a-Al<sub>0.34</sub>B<sub>0.24</sub>Si<sub>0.24</sub>La<sub>0.18</sub>O<sub>x</sub>N<sub>y</sub> (N/(N+O) = 0.39) was studied in ML-r2SCAN (remark: a learned potential made the glass), where its zero-frequency dielectric constant equals 10.9.
ordered Sr<sub>0.8</sub>Ca<sub>0.2</sub>O (space group R-3m) (300 K) was studied in ML-r2SCAN, where its isotopically pure lattice thermal conductivity equals 6.7 W/(m K).
Within ML-r2SCAN, the MoNi<sub>4</sub>/Si(100) interface is found to have an interfacial energy σ of -0.64 J m⁻².
Within ML-RPBE, the (103) face of YRh<sub>2</sub>Te<sub>2</sub> (space group I4/mmm) is found to have an adsorption energy of atomic oxygen at the GGA-RPBE level of 0.05 eV.
Within ML-r2SCAN, Y3Hf2Sc2 (space group Pmmn) is found to have a resistivity ρ at 300 K of 123 micro-ohm cm.
Al<sub>i</sub> in Ca<sub>2</sub>AlNbO<sub>6</sub> (space group R-3) was studied in ML-HSE06 (remark: further charges may be stable), where its (0/+1) donor level above the valence band equals 4.45 eV.
the Ge/GaSb heterojunction, coherently strained to (001)-oriented InSb was studied in ML-HSE06 + spin-orbit coupling (remark: this method failed a lab check), where its hole barrier from Ge into GaSb equals 0.29 eV.
Within ML-r2SCAN, Cs<sub>2</sub>H<sub>2</sub>P<sub>2</sub>O<sub>7</sub> (space group C2/c) is found to have a clamped-ion dielectric permittivity ε(∞) of 2.34.
SrZrF<sub>6</sub> (space group Cmme) was studied in ML-r2SCAN, where its effective mass of holes equals 4.6 m0.
Within ML-r2SCAN+rVV10, BaSrOF<sub>3</sub> (space group Pccm) is found to have an incompressibility of 67 GPa.
Hf<sub>7</sub>Ta<sub>8</sub>MoC<sub>16</sub> (space group P-1) was studied in ML-r2SCAN, where its shear modulus of elasticity equals 220 GPa.
Within ML-r2SCAN with HSE06 band edges, Hf<sub>Mg</sub> in MgHfO<sub>3</sub> (space group R3c) (remark: further charges may be stable) is found to have a (0/+1) donor level above the valence band of 5.71 eV.
a-Si<sub>0.93</sub>Zr<sub>0.07</sub>O<sub>x</sub>N<sub>y</sub> (N/(N+O) = 0.1) was studied in ML-r2SCAN (remark: a learned potential made the glass), where its zero-frequency dielectric constant equals 4.71.
Within ML-HSE06, Fe<sub>Ge</sub> in wurtzite-derived CdGeN<sub>2</sub> (remark: further charges may be stable) is found to have a (-1/0) acceptor level above the valence band of 1.15 eV.
Within ML-r2SCAN with hybrid band edges, InGaAs<sub>2</sub> with an a-Ta<sub>2</sub>Zn<sub>2</sub>O<sub>7</sub> overlayer (remark: a learned potential made the glass; this method failed a lab check) is found to have a ΔE<sub>c</sub> (barrier for electrons) of 2.28 eV.
1L WSi<sub>2</sub>N<sub>4</sub> supported on Td-WTe<sub>2</sub> was studied in ML-r2SCAN+rVV10, where its unrelaxed work of separation W<sub>sep</sub> equals 0.27 J m⁻².
a-Al<sub>2</sub>O<sub>3</sub> with an AuSc overlayer, interfacial oxygen 2 nm⁻² was studied in ML-r2SCAN (remark: a learned potential made the glass; this method failed a lab check), where its effective gate work function φ<sub>m</sub>,eff equals 3.64 eV.
Within ML-r2SCAN, Ba<sub>7</sub>Mg<sub>7</sub>GaSi (space group P-3m1) is found to have an unscreened plasma frequency of 2.10 eV.
a-As<sub>11</sub>Ge<sub>36</sub>Sb<sub>20</sub>Te<sub>33</sub> was studied in ML-HSE06 (remark: a learned potential made the glass), where its estimated band gap excluding tail states equals 1.23 eV.
Within ML-r2SCAN, La<sub>11</sub>Zn<sub>14</sub>Ni<sub>7</sub>Ir<sub>11</sub> (space group P6<sub>3</sub>mc) is found to have an unscreened plasma frequency of 1.69 eV.
the InAlAs (37.5% In)/Al<sub>0.4375</sub>Ga<sub>0.5625</sub>P<sub>0.5625</sub>Sb<sub>0.4375</sub> heterojunction, coherently strained to (110)-oriented Ge was studied in ML-HSE06 + spin-orbit coupling (remark: this method failed a lab check), where its electron barrier from In<sub>0.375</sub>Al<sub>0.625</sub>As into Al<sub>0.4375</sub>Ga<sub>0.5625</sub>P<sub>0.5625</sub>Sb<sub>0.4375</sub> equals 0.02 eV.
B<sub>35</sub>Fe<sub>65</sub> amorphous alloy (ρ = 2.504 g/cm³) was studied in ML-r2SCAN+rVV10 (remark: a learned potential made the glass), where its formation energy per atom equals 0.16 eV/atom.
Ho<sub>3</sub>As<sub>2</sub>Se (space group Immm) was studied in ML-HSE06 (remark: 4f levels left out), where its estimated bandgap energy equals 0.00 eV.
a-Ti<sub>0.5</sub>Nb<sub>0.26</sub>Si<sub>0.16</sub>Y<sub>0.08</sub>O<sub>2.09</sub> was studied in ML-r2SCAN+rVV10 (remark: a learned potential made the glass), where its formation energy per atom equals -3.16 eV/atom.
Within ML-r2SCAN+rVV10, AcIrSe<sub>3</sub> (space group Pnma) is found to have a heat of formation of -1.34 eV/atom.
Within ML-r2SCAN+rVV10, the interface between Fe(110) and LaAlO<sub>3</sub>(10−14) (remark: this method failed a lab check) is found to have a separation work of 1.74 J m⁻².
Within ML-r2SCAN, the (112) face of zircon-type LaPO<sub>4</sub> is found to have an IP of 7.02 eV.
Within ML-HSE06, K<sub>2</sub>Ge<sub>3</sub>As<sub>3</sub>P<sub>10</sub>S<sub>3</sub> (space group P2<sub>1</sub>/c) is found to have a clamped-ion dielectric permittivity ε(∞) of 6.82.
Within ML-r2SCAN+rVV10, a-In<sub>0.34</sub>Zn<sub>0.28</sub>Hf<sub>0.23</sub>Sn<sub>0.15</sub>O<sub>1.55</sub> (remark: a learned potential made the glass) is found to have a mass density of 7.24 g/cm³.
Within ML-r2SCAN+rVV10, cubic LaRu<sub>2</sub>(100) covered by tetragonal FeNi(101) (remark: this method failed a lab check) is found to have an ideal work of separation (W<sub>sep</sub>) of 3.45 J m⁻².
Pn-3m Ag2O(100) on P-3m1 SnSe2(0001) was studied in ML-r2SCAN+rVV10 with HSE06 band edges, where its hole barrier from Ag<sub>2</sub>O into SnSe<sub>2</sub> equals 0.38 eV.
Ba<sub>2</sub>SmMgHgN<sub>6</sub> (space group Pbcn) was studied in ML-HSE06, where its clamped-ion dielectric permittivity ε(∞) equals 6.67.